LaGa3N4 in Cm was studied in ML-r2SCAN, where its shear modulus equals 48.4 GPa.
the Ni-Mn-Zn compound NiMn₄Zn₃ in I4/mmm, tetragonal was studied in ML-r2SCAN, where its shear modulus equals 51 GPa.
Within ML-r2SCAN, Y9N10 in Cmmm is found to have a shear modulus of 98 GPa.
magnesium scandium hafnium selenide (MgSc₂HfSe₆) in R3, rhombohedral was studied in ML-r2SCAN, where its shear modulus equals 32.2 GPa.
Within ML-r2SCAN, the Y-Cu-Sn compound YCuSn in P6̄m2, hexagonal is found to have a shear modulus of 48.9 GPa.
Within ML-r2SCAN, the Sc-Ni-Al compound ScNi₅Al₂ in I4/mmm, tetragonal is found to have a shear modulus of 82 GPa.
Within ML-PBEsol, gallium iridium carbide (Ga₁₅IrC₈) in Cm, monoclinic is found to have a shear modulus of 62 GPa.
Within ML-r2SCAN, NbRhAu in I4mm is found to have a shear modulus of 62 GPa.
Within ML-r2SCAN, the La-Hf-Al compound LaHf₂Al in Cmcm, orthorhombic is found to have a shear modulus of 35.8 GPa.
CoFe₂KNi₆O₁₂ in P1̄, triclinic was studied in ML-r2SCAN+U, where its shear modulus equals 64 GPa.
Gd12MnO19 in R-3m was studied in ML-r2SCAN, where its shear modulus equals 53 GPa.
Within ML-r2SCAN+rVV10, lithium bismuth sulfide (LiBi₃S₅) in C2/m, monoclinic is found to have a shear modulus of 21.8 GPa.
As₂Mo₅P₄ in P6/mmm, hexagonal was studied in ML-r2SCAN, where its shear modulus equals 107 GPa.
Ga₂Ni₆SbSi₉ in P6̄2c, hexagonal was studied in ML-r2SCAN, where its shear modulus equals 61 GPa.
ordered Sc₀.₁₂₅Al₀.₈₇₅N in Cm, monoclinic was studied in ML-r2SCAN+rVV10, where its shear modulus equals 110 GPa.
AgCaCeCsF₈ in P31m, trigonal was studied in ML-r2SCAN, where its shear modulus equals 17.2 GPa.